Throughout this document, values are a machine-learned model's estimates of what the named functional would produce, not calculations or measurements. Some random noise has been added.

Note that the ML-estimated HSE06 interstitial trapping energy for a vacancy decorated with one Al on adjacent substitutional sites in Ge (Fd-3m) after capturing an interstitial Ag atom (remark: all defects neutral) is about 2.9 eV.
Entry for the nearest-neighbour pair of the B interstitial and Na on the Si sublattice in Si: ML-estimated HSE06 neutral-pair binding energy (positive when the pair is more stable than its separate neutral parts) = 4.6 eV.
ML-estimated HSE06 | a complex of the Al_i defect and one Ta atom in an interstitial position at nearest-neighbour separation in SiGe | pair dissociation energy (energy needed to split the neutral pair into isolated neutral defects) | 1.19 eV
System: the Ta interstitial trapped by a single BiV defect in germanium; functional: ML-estimated HSE06; neutral-interstitial binding energy: 2.72 eV.
As for Ti at a site normally held by Si paired with one Mn atom in an interstitial position at nearest-neighbour distance in silicon (remark: all defects neutral), the defect-pair binding energy with ML-estimated HSE06 comes out at 1.8 eV.
Within ML-estimated HSE06, the capture energy (drop in energy on adding one neutral interstitial to the neutral cluster) for a single F interstitial held at a complex of one vacancy and two Te on adjoining lattice sites in germanium comes to about 1.4 eV.
For Zr on the Ge sublattice immediately neighbouring an extra Li atom between lattice sites in SiGe, ordered as zinc blende (the real alloy is random), the pair binding strength (energy by which the neutral pair lies below its separate neutral constituents) at the ML-estimated HSE06 level of theory is 0.99 eV.
In the case of the Zn2TeV complex in germanium (remark: all defects neutral), the total cluster binding energy from ML-estimated HSE06 is about 4.2 eV.
In the ML-estimated HSE06 description of a defect pair in silicon with F at a site normally held by Si next to substitutional Na, the neutral binding energy (referenced to the two isolated neutral defects, positive if pairing is favoured) is 4.08 eV.
